Machine-learning estimates, not calculations

{"formula": "Pd2B (010) grown on CuScS2 (11-20)", "xc": "surrogate r2SCAN+rVV10", "remark": "this method failed a lab check: work of separation", "work of separation [J/m²]": 1.4}
{"formula": "TiSe (10-10) grown on NbB (010)", "xc": "surrogate r2SCAN+rVV10", "work of separation [J/m²]": 2.6}
{"formula": "Fm-3m Ag(110) on Pmn21 Ag3PS4(010)", "xc": "surrogate r2SCAN+rVV10", "remark": "this method failed a lab check: work of separation", "work of separation [J/m²]": 1.02}
{"formula": "Pmmn CuTe(001) on Fm-3m Fe3Al(110)", "xc": "surrogate r2SCAN+rVV10", "work of separation [J/m²]": 1.21}
{"formula": "TiGe2 (010) grown on AlPO4 (0001)", "xc": "surrogate r2SCAN+rVV10", "remark": "this method failed a lab check: work of separation", "work of separation [J/m²]": 1.27}
{"formula": "Tl (0001) on a B-terminated rhombohedral MoB2-structured MoB2 (0001) substrate", "xc": "surrogate r2SCAN+rVV10", "remark": "this method has passed no lab check, and failed one on pairs that react", "work of separation [J/m²]": 1.53}
{"formula": "P63/mmc TiSe(10-10) on R-3 Y6WO12(01-12)", "xc": "surrogate r2SCAN+rVV10", "remark": "this method failed a lab check: work of separation", "work of separation [J/m²]": 1.34}
{"formula": "TiTe2 (0001) grown on ZrSi2 (001)", "xc": "surrogate r2SCAN+rVV10", "work of separation [J/m²]": 0.64}
{"formula": "PtCoO2 (0001) grown on K2Se (111)", "xc": "surrogate r2SCAN+rVV10", "remark": "this method failed a lab check: work of separation", "work of separation [J/m²]": 1.23}
{"formula": "ScAl3 (110) grown on ZnCr2O4 (110)", "xc": "surrogate r2SCAN+rVV10", "remark": "this method failed a lab check: work of separation", "work of separation [J/m²]": 2.77}
{"formula": "Fm-3m ZrC(100) on Pm-3m CsAu(110)", "xc": "surrogate r2SCAN+rVV10", "remark": "this method failed a lab check: work of separation", "work of separation [J/m²]": 0.66}
{"formula": "HfN (100) grown on Mo3Ge (100)", "xc": "surrogate r2SCAN+rVV10", "work of separation [J/m²]": 3.03}
{"formula": "NiO (100) grown on TmOI (001)", "xc": "surrogate r2SCAN+rVV10", "work of separation [J/m²]": 0.42}
{"formula": "Sr3As4 (110) grown on Pb2ZrTiO6 (110) [perovskite (100)]", "xc": "surrogate r2SCAN+rVV10", "work of separation [J/m²]": 1.02}
{"formula": "ZrTe (10-11) grown on TiB (001)", "xc": "surrogate r2SCAN+rVV10", "work of separation [J/m²]": 2.91}
{"formula": "Pm-3m AuZn(100) on Immm Rb2PtS2(001)", "xc": "surrogate r2SCAN+rVV10", "remark": "this method failed a lab check: work of separation", "work of separation [J/m²]": 0.66}
{"formula": "Rh2P (100) grown on NaCl (110)", "xc": "surrogate r2SCAN+rVV10", "remark": "this method failed a lab check: work of separation", "work of separation [J/m²]": 0.88}
{"formula": "In (110) grown on NdZn (110)", "xc": "surrogate r2SCAN+rVV10", "work of separation [J/m²]": 1.76}
{"formula": "Im-3m Ta(100) on Pmn21 Ag3PS4(100)", "xc": "surrogate r2SCAN+rVV10", "remark": "this method failed a lab check: work of separation", "work of separation [J/m²]": 3.41}
{"formula": "Pd7Se2 (001) grown on AgCl (100)", "xc": "surrogate r2SCAN+rVV10", "remark": "this method failed a lab check: work of separation", "work of separation [J/m²]": 1.14}
{"formula": "NiSb2 (010) grown on HoS (100)", "xc": "surrogate r2SCAN+rVV10", "work of separation [J/m²]": 1.17}
{"formula": "P63/mmc TaS2(0001) on Fmmm Rb2P3(001)", "xc": "surrogate r2SCAN+rVV10", "remark": "this method failed a lab check: work of separation", "work of separation [J/m²]": 0.56}
{"formula": "I41/amd YSi2(001) on P63/mmc TaS2(0001)", "xc": "surrogate r2SCAN+rVV10", "work of separation [J/m²]": 0.75}
{"formula": "PtSi (100) grown on Pd (111)", "xc": "surrogate r2SCAN+rVV10", "work of separation [J/m²]": 3.88}
{"formula": "Y2C (0001) grown on Co2B (211)", "xc": "surrogate r2SCAN+rVV10", "work of separation [J/m²]": 3.53}
{"formula": "TiPtGe (110) grown on GaSb (100)", "xc": "surrogate r2SCAN+rVV10", "work of separation [J/m²]": 1.99}
{"formula": "AlB2-type YSi2 (11-20) grown on fcc Co (100)", "xc": "surrogate r2SCAN+rVV10", "work of separation [J/m²]": 3.42}
{"formula": "Nb2Se9 (001) grown on Sr3As4 (110)", "xc": "surrogate r2SCAN+rVV10", "work of separation [J/m²]": 0.69}
{"formula": "Cu3Al (001) grown on TaB (001)", "xc": "surrogate r2SCAN+rVV10", "work of separation [J/m²]": 4.27}
{"formula": "Mg(0001) on ScPO4(100) (zircon structure)", "xc": "surrogate r2SCAN+rVV10", "remark": "this method failed a lab check: a work of adhesion's change between two substrates", "work of separation [J/m²]": 0.63}
{"formula": "Im-3m Na(100) on P63/mmc Ti2GaC(0001)", "xc": "surrogate r2SCAN+rVV10", "work of separation [J/m²]": 1.27}
{"formula": "ZrB2 (0001) grown on orthorhombic CsPbBr3 (010)", "xc": "surrogate r2SCAN+rVV10", "remark": "this method failed a lab check: work of separation", "work of separation [J/m²]": 1.99}